Estimates for ideal, clean interfaces

Calculations on the ZrMo₂(100)/Al(100) interface with ML-r2SCAN+rVV10 yield a W_sep of 4.1 J/m^2. Calculations on the hexagonal NbN(101̄0)/VNi₃(101) interface with ML-r2SCAN+rVV10 yield a W_sep of 3.8 J/m^2. Calculations on the YSi(010)/HfTe₂(0001) interface with ML-r2SCAN+rVV10 yield a W_sep of 1.2 J/m^2. With ML-r2SCAN+rVV10, we obtain for I4/mcm Co2B(101) on Fm-3m Fe3Al(100) a W_sep of 4.6 J/m^2. Calculations on the CaSc₂O₄(001)/SiC(100) [F4̄3m] interface with ML-r2SCAN+rVV10 yield a W_sep of 2.1 J/m^2. With ML-r2SCAN+rVV10, we obtain for Pm-3m ZrRh3(100) on Pm-3m LaMg(110) a W_sep of 3.8 J/m^2. With ML-r2SCAN+rVV10, we obtain for the SrMnO₃(111)/rhombohedral LaAlO₃(0001) interface a W_sep of 2 J/m^2. With ML-r2SCAN+rVV10, we obtain for the Cs₂PtCl₆(110)/IrF₃(101̄4) interface a W_sep of 1 J/m^2. Calculations on the Cu(100)/Ti(0001) interface with ML-r2SCAN+rVV10 yield a W_sep of 4.3 J/m^2. Calculations on the Mo(110)/PtO₂(010) interface with ML-r2SCAN+rVV10 (remark: this method failed a lab check: work of separation) yield a W_sep of 4.9 J/m^2. With ML-r2SCAN+rVV10, we obtain for the Pt(111)/Ba₃As₂O₈(0001) interface (remark: this method failed a lab check: work of separation) a W_sep of 0.6 J/m^2. With ML-r2SCAN+rVV10, we obtain for the ThNi₂(101̄0)/Al(110) interface a W_sep of 4.5 J/m^2. Calculations on the Cu₃Au(100)/GeSe(001) interface with ML-r2SCAN+rVV10 (remark: this method failed a lab check: work of separation) yield a W_sep of 1.6 J/m^2. With ML-r2SCAN+rVV10, we obtain for Fm-3m YB12(111) on Pm-3m NdZn(110) a W_sep of 3.5 J/m^2. With ML-r2SCAN+rVV10, we obtain for Pnma Cr3C2(100) on P-6m2 MoP(0001) a W_sep of 5.3 J/m^2. Calculations on the In(101)/Zr₃Te(100) interface with ML-r2SCAN+rVV10 yield a W_sep of 2.2 J/m^2. Calculations on the TmMg(110)/Ca₃SiO(001) interface with ML-r2SCAN+rVV10 (remark: this method failed a lab check: work of separation) yield a W_sep of 1.2 J/m^2. With ML-r2SCAN+rVV10, we obtain for P42/mnm CrO2(101) on I-42d ZnSnP2(101) (remark: this method failed a lab check: work of separation) a W_sep of 1.1 J/m^2. With ML-r2SCAN+rVV10, we obtain for the HoTl(100)/IrO₂(100) interface a W_sep of 5.6 J/m^2. Calculations on the V(100)/Te₂SO₇(010) interface with ML-r2SCAN+rVV10 (remark: this method failed a lab check: work of separation) yield a W_sep of 1.3 J/m^2. With ML-r2SCAN+rVV10, we obtain for Pm-3m AuZn(111) on R-3m HgIn(10-14) a W_sep of 1.7 J/m^2. With ML-r2SCAN+rVV10, we obtain for the SrTl(100)/NaF(100) interface (remark: this method failed a lab check: work of separation) a W_sep of 0.3 J/m^2. Calculations on the LaTe(100)/LuPO₄(110) interface with ML-r2SCAN+rVV10 (remark: this method failed a lab check: work of separation) yield a W_sep of 0.6 J/m^2. Calculations on the 4H SiC(112̄0)/TlAlF₄(001) interface with ML-r2SCAN+rVV10 yield a W_sep of 0.5 J/m^2. Calculations on Cd(0001) on Nb-ended Nb2AlC(0001) (211 MAX structure) with ML-r2SCAN+rVV10 (remark: this method has passed no lab check, and failed one on pairs that react) yield a W_sep of 3.3 J/m^2. Calculations on the ZnSe(110)/RbTmS₂(0001) interface with ML-r2SCAN+rVV10 yield a W_sep of 0.2 J/m^2. With ML-r2SCAN+rVV10, we obtain for Fm-3m Cu(100) on Pnma TlAgTe(100) (remark: this method failed a lab check: work of separation) a W_sep of 1.3 J/m^2. Calculations on the cubic ZnS(110)/HgCdTe₂(100) [zincblende (110)] interface with ML-r2SCAN+rVV10 yield a W_sep of 0.3 J/m^2. Calculations on the Sb(0001)/Nb₂C(011̄2) (anti-CdI2 structure) interface with ML-r2SCAN+rVV10 (remark: this method has passed no lab check, and failed one on pairs that react) yield a W_sep of 2.2 J/m^2. Calculations on the Sb(011̄5)/MgI₂(0001) interface with ML-r2SCAN+rVV10 (remark: this method failed a lab check: work of separation) yield a W_sep of 0.2 J/m^2. Calculations on the CoAl(110)/NaTaO₃(001) (orthorhombic perovskite structure) interface with ML-r2SCAN+rVV10 (remark: this method failed a lab check: a work of adhesion's change between two substrates) yield a W_sep of 1 J/m^2. Calculations on the ZrN(100)/MgPd(100) interface with ML-r2SCAN+rVV10 yield a W_sep of 3.1 J/m^2.